| Formula | Space group | System | Theory | Remark | Result |
|---|---|---|---|---|---|
| NbB (010) [Cmcm]/PbSe (110) [Fm-3m] | - | - | ML-r2SCAN+rVV10 with HSE06 band edges | this method failed a lab check | n-type barrier height -0.16 eV |
| MgMoN2 (0001) [P63/mmc]/4H SiC (10-10) junction | - | - | ML-r2SCAN+rVV10 with HSE06 band edges | - | VBO (MgMoN2 − SiC) 1.92 eV |
| B9Co60Fe19Ti12 metallic glass | - | - | ML-r²SCAN | a learned potential made the glass | per-atom formation energy -0.02 eV atom⁻¹ |
| Fm-3m ZrC(100) on P42/mnm ZnF2(100) | - | - | ML-r2SCAN+rVV10 with HSE06 band edges | this method failed a lab check | n-type barrier height 1.08 eV |
| Nb2O5 (100) (B-type pentoxide structure) covered by TiAl (101) | - | - | ML-r2SCAN+rVV10 | this method failed a lab check | ideal work of separation 2.74 J/m² |
| RhGd14P6O7N7 | P3, no. 143 | - | ML-r2SCAN+rVV10 | - | heat of formation -2.32 eV atom⁻¹ |
| Mg4Ge15IrN20 | P4/m, no. 83 | - | ML-r²SCAN | - | estimated bandgap energy 0.38 eV |
| YF3 (001) (β-YF3 structure) covered by CuZn (110) | - | - | ML-r2SCAN+rVV10 with HSE06 band edges | - | n-type barrier height 4.30 eV |
| Sr3Zr2TaN5O2 | R3m | - | ML-r²SCAN | without LO-TO splitting | ω_max(Γ) 813 1/cm |
| Be3Li3As2P | Cmme, no. 67 | - | ML-r²SCAN | - | ion-clamped dielectric constant 7.82 |
| SnO(SeO4) | Pnma | (010) surface | ML-r²SCAN | - | surface energy γ 0.59 J/m² |
| interface between Au3Rh and SiO2 | - | - | ML-r²SCAN | a learned potential made the glass; this method failed a lab check | effective work function (EWF) 4.91 eV |
| Lu2Sn2O7 (110) [Fd-3m]/CaNb2O6 (010) [Pbcn] junction | - | - | ML-r2SCAN+rVV10 with HSE06 band edges | - | VBO (Lu2Sn2O7 − CaNb2O6) 0.36 eV |
| C13H12O2 | P-1, no. 2 | - | ML-r2SCAN+rVV10 | - | rigidity modulus 5.4 GPa |
| Y2Ca3Cu2 | C2/m | - | ML-r²SCAN | - | bulk modulus B 32.4 GPa |
| CuCaO2 | P63/mmc, no. 194 | chlorine atom occupying an oxygen lattice site | ML-HSE | further charges may be stable | transition level ε(0/-1) measured from the VBM 2.09 eV |
| Ca4SeS3 | P2/c, no. 13 | (010) surface, from the bulk band edges | ML-r²SCAN | - | ionization potential (IP) 4.99 eV |
| In0.9375Al0.0625As0.875Sb0.125/Al0.5Ga0.5As0.5Sb0.5 interface, pseudomorphic on GaAs0.8125P0.1875(110) | - | - | ML-HSE06 + spin-orbit coupling | this method failed a lab check | VBO (In0.9375Al0.0625As0.875Sb0.125 − Al0.5Ga0.5As0.5Sb0.5) 0.14 eV |
| Sc3BN | Pbam, no. 55 | - | ML-r²SCAN | - | bulk resistivity at room temperature 63 uOhm cm |
| P (010) [Cmce]/SrY2O4 (001) [Pnma] junction | - | - | ML-r2SCAN+rVV10 with HSE06 band edges | - | VBO (P − SrY2O4) 2.35 eV |
| β-(Al0.25Ga0.75)2O3/β-Al0.5In0.25Ga1.25O3 interface, pseudomorphic on β-AlIn0.25Ga0.75O3(−201) | - | - | an ML model of a dielectric-dependent hybrid + spin-orbit coupling | this method failed a lab check | CBO (β-Al0.5In0.25Ga1.25O3 − β-Al0.5Ga1.5O3) -0.06 eV |
| PtGe2 (010) [Pnnm]/AlSb (100) [F-43m], fit 4 | - | - | ML-r2SCAN+rVV10 with HSE06 band edges | this method failed a lab check | n-type barrier height 1.09 eV |
| NOPF6 | R3, no. 146 | - | ML-r2SCAN+rVV10 | - | rigidity modulus 9.9 GPa |
| SnS2 monolayer in contact with AuIn2 (111) | - | - | ML-r2SCAN+rVV10 with HSE06 band edges | this method failed a lab check | n-type barrier height 0.18 eV |